Estimates only: a machine-learned model predicted what each named method would give, and no value below is a calculation or measurement. Some random noise has been added.

According to ML-predicted HSE06 hybrid DFT, the incremental binding energy (separate cluster and interstitial minus the combined complex, all neutral) for a vacancy with one Sn on neighbouring lattice sites in diamond-cubic Ge after capturing an interstitial zinc atom equals about 4.1 eV.
The ML-predicted HSE06 hybrid DFT prediction for the interstitial-to-cluster binding energy of the complex formed when interstitial carbon joins a vacant site bordered by four Bi in substitutional positions in silicon-I (remark: all defects neutral) is 0.3 eV.
Checked the ML-predicted HSE06 hybrid DFT E_bind (neutral defects, positive means attraction) for a nearest-neighbor Alᵢ–Niᵢ pair in α-Ge and got 1.0 eV.
At the ML-predicted HSE06 hybrid DFT level, the incremental interstitial binding energy for the iron interstitial attached to a vacant site bordered by two C in substitutional positions in Si-I (remark: all defects neutral) is 3.1 eV.
Within the ML-predicted HSE06 hybrid DFT approximation, the Eb (> 0 is attractive) for neutral defects for a substitutional Ti impurity complexed with a substitutional Cu impurity in Ge takes the value 1.02 eV.
Within ML-predicted HSE06 hybrid DFT, the binding energy (positive if bound) for neutral defects for Fe on Ge's site next to vanadium on Si's site in zinc-blende SiGe (F-43m, an ordered alloy) comes to 2.4 eV.
The short answer is that the ML-predicted HSE06 hybrid DFT overall binding energy for the TeB2V complex in diamond cubic Si (Fd-3m) (remark: all defects neutral) is about 5.0 eV.
Property: binding energy (neutral pair from neutral constituents, positive means attraction); system: a nearest-neighbor Ni_Ge–Be_Si pair in zinc-blende SiGe (ordered alloy); ML-predicted HSE06 hybrid DFT value: 0.15 eV.
With exchange and correlation described by ML-predicted HSE06 hybrid DFT, the overall cluster binding energy (all species neutral, positive when more stable than the fully separated parts) for a monovacancy with one S and one Ga substituted in its first shell in Si is 3.9 eV.
Here the binding energy (positive if they attract) (between neutral defects) for Be on Si's site next to Pd on Si's site in zinc-blende SiGe (F-43m, an ordered alloy) is given by ML-predicted HSE06 hybrid DFT as 0.5 eV.
